Surrogate-model predictions

Compound	Symmetry	Case	Method	Result
alpha-quartz SiO2	-	Fe_Si-S_O pair	ML-estimated HSE06	complex binding energy for total charge +2 2.36 eV
In0.5Ga0.5As, with In and Ga in alternate (001) planes (the real alloy is mostly random)	-	N on As's site next to Si on In's site	estimated HSE06	binding energy associated with N_As(0) + Si_In(+1) + 2 e⁻ → N_As–Si_In(-1) -0.1 eV
zinc-blende Si₀.₅Ge₀.₅	F4̄3m	vanadium at an interstitial site complexed with an Al substitutional on Si, compositionally ordered alloy	estimated DFT-HSE06	E_bind for neutral pair from neutral constituents (isolated defects minus complex) 1.42 eV
crystalline InGaZnO4, with Ga and Zn ordered in rows	-	complex of fluorine substituting for oxygen and zirconium replacing a zinc atom	ML-estimated HSE06	fixed-charge binding energy (q = +1) -0.66 eV